Surrogate-model predictions

We ran ML-HSE06 on the nearest-neighbour configuration of one Fe atom in place of a host Al atom and S at a site normally held by O in alpha-Al2O3 [R-3c] (remark: shallow levels aren't counted) and found that its +3/+2 level relative to the VBM is 0.82 eV.